Surrogate-model predictions for real and hypothetical materials

## YDyIn2O6 in Pmn21
ML-r2SCAN+rVV10 results
ε_s: 20.8

## cubic Ca3Zr3U2Sn2F30 in Fm-3m
ML-r2SCAN meta-GGA results
ε_s: 10.3

## SnBiF6 in R-3
ML-r2SCAN meta-GGA results
ε_s: 14.1

## Pr2Be3W2O12 in I41/acd
ML-r2SCAN, with HSE06's ε∞ results
ε_s: 18.4

## monoclinic Mg30ZnCoO32 in P21/m
ML-r2SCAN+U and HSE06 results
ε_s: 10.0

## monoclinic scandium(III) telluride (Sc2Te3) in C2/m
ML-r2SCAN+rVV10 results
ε_s: 24.3

## monoclinic aluminum tantalate (AlTaO4) in P2/c
ML-HSE06 hybrid DFT results
ε_s: 18.3

## rhombohedral ordered Sr0.5Ca0.5O in R-3m
ML-r2SCAN0 results
ε_s: 14.3

## CaZrTe3 in P4/ncc
ML-r2SCAN meta-GGA results
ε_s: 34.7

## CaCu2O4 in I41/a
ML-r2SCAN meta-GGA results
ε_s: 11.4

## triclinic AlFeSnGe2Bi2O12 in P-1
ML-r2SCAN+U and HSE06 results
ε_s: 19.3

## orthorhombic SrAs2O4 in Pnma
ML-r2SCAN meta-GGA results
ε_s: 7.7

## K2MnS2 in Ibam
ML-r2SCAN and r2SCAN+rVV10 results
ε_s: 6.9

## monoclinic calcium metaniobate (CaNb2O6) in C2/m
ML-r2SCAN meta-GGA results
ε_s: 14.4

## trigonal AlGa3Ge4Se9O3 in P-31m
ML-r2SCAN+rVV10 results
ε_s: 9.6

## orthorhombic Ba2ZnPo2F2 in Fmmm
ML-r2SCAN and r2SCAN+rVV10 results
ε_s: 13.9

## Li2CdP4O12 in Pnma
ML-r2SCAN meta-GGA results
ε_s: 5.90

## tetragonal Zn2SiS4 in I-42m
ML-r2SCAN and HSE06 results
ε_s: 7.6

## orthorhombic Fe6Mo8O33 in Ibam
ML-r2SCAN+U and HSE06 results
ε_s: 9.7

## LiInSiF6 in P312
ML-r2SCAN meta-GGA results
ε_s: 12.2

## SmAgUO5 in Pbca
ML-r2SCAN meta-GGA results
ε_s: 16.3

## hexagonal C13H10N2O in P61
ML-HSE06 hybrid DFT results
ε_s: 3.74

## trigonal SrTaHgSeO8 in P312
ML-r2SCAN and HSE06 results
ε_s: 14.2

## monoclinic Ca6SeS5 in C2/m
ML-r2SCAN meta-GGA results
ε_s: 11.0